Surrogate-model predictions

Crystal  Method  Remark  Result
SrMg2Sb2 (0001)/CaO2H2 (0001)  ML-predicted r²SCAN+rVV10  -  interface separation energy 0.58 J/m^2
C2/c Pd5B2(100) on Pm-3m LaZn(110)  ML-predicted r²SCAN+rVV10  -  interface separation energy 3.11 J/m^2
Al (111)/Ti3SiC2 (0001)  ML-predicted r²SCAN+rVV10  -  interface separation energy 3.74 J/m^2
monoclinic BiVO4 (010)/Nd2O3 (01-11)  ML-predicted r²SCAN+rVV10  -  interface separation energy 1.37 J/m^2
BAs (111)A/ε-GaSe (0001)  ML-predicted r²SCAN+rVV10  -  interface separation energy 0.28 J/m^2
TiW (110) [bcc (110)]/Ti5Te4 (100)  ML-predicted r²SCAN+rVV10  -  interface separation energy 1.56 J/m^2
Y2BiO2 (101)/ZrSi2 (001)  ML-predicted r²SCAN+rVV10  -  interface separation energy 1.29 J/m^2
P63/mmc Cd(10-10) on P-3m1 Ta2C(01-11)  ML-predicted r²SCAN+rVV10  -  interface separation energy 2.44 J/m^2
ThRh3 (110)/RbLaS2 (10-14)  ML-predicted r²SCAN+rVV10  this method failed a lab check: work of separation  interface separation energy 1.81 J/m^2
Ta2B (001)/LaPt2 (110)  ML-predicted r²SCAN+rVV10  -  interface separation energy 3.82 J/m^2
Pd (001)/TaB (111)  ML-predicted r²SCAN+rVV10  this method has passed no lab check, and failed one on pairs that react  work of interfacial separation per unit area 4.89 J/m^2
Ag (001)/baddeleyite-structured HfO2 (001)  ML-predicted r²SCAN+rVV10  this method failed a lab check: a work of adhesion's change between two substrates  work of interfacial separation per unit area 0.83 J/m^2
MgBr2 (0001)/hexagonal MoS2 (0001)  ML-predicted r²SCAN+rVV10  -  interface separation energy 0.25 J/m^2
Rb2Se (110)/La2Zr2O7 (110)  ML-predicted r²SCAN+rVV10  -  interface separation energy 0.57 J/m^2
LaMg (110)/Mo3Ga (110)  ML-predicted r²SCAN+rVV10  -  interface separation energy 3.03 J/m^2
Pt2B (0001)/GaF3 (10-14)  ML-predicted r²SCAN+rVV10  this method failed a lab check: work of separation  interface separation energy 0.62 J/m^2